Machine-learning estimates, not calculations

Pm-3m LaMg(110) on P63/mmc La(0001) / surrogate r²SCAN+rVV10 / W_sep 1.69 J m-2
RhSi(001) with a CuAu(101) overlayer / surrogate r²SCAN+rVV10 (remark: this method has passed no lab check, and failed one on pairs that react) / W_sep 2.52 J m-2
Cu3Sn(001) (Pmmn) grown on YGe(010) (Cmcm) / surrogate r²SCAN+rVV10 / W_sep 2.17 J m-2
Fm-3m PrH2(111) on Fd-3m C(110) / surrogate r²SCAN+rVV10 (remark: this method failed a lab check: work of separation) / W_sep 3.3 J m-2
Ag(100) (Fm-3m) grown on LaSn3(100) (Pm-3m) / surrogate r²SCAN+rVV10 / W_sep 1.61 J m-2
RhTe(10-10) (P63/mmc) grown on Zr5Te6(11-20) (P-3m1) / surrogate r²SCAN+rVV10 / W_sep 1.31 J m-2
Zr5Si3(10-10) (P63/mcm) grown on V3B2(201) (P4/mbm) / surrogate r²SCAN+rVV10 / W_sep 4.62 J m-2
Mo3B2(100) (P4/mbm) grown on CsPbF3(110) (Pm-3m) / surrogate r²SCAN+rVV10 (remark: this method failed a lab check: work of separation) / W_sep 1.18 J m-2
TiAl(101) (P4/mmm) grown on BaSnF6(01-12) (R-3) / surrogate r²SCAN+rVV10 (remark: this method failed a lab check: work of separation) / W_sep 1.73 J m-2
Ni3Se2(11-20) (R32) grown on ScAl3(110) (Pm-3m) / surrogate r²SCAN+rVV10 / W_sep 3.79 J m-2
Ag2BaS2(0001) (P-3m1) grown on SrTiO3(110) (Pm-3m) / surrogate r²SCAN+rVV10 / W_sep 0.61 J m-2
AlGaAs2(112) (P-4m2) [zincblende (110)] grown on GaN(11-20) (P63mc) / surrogate r²SCAN+rVV10 / W_sep 1.34 J m-2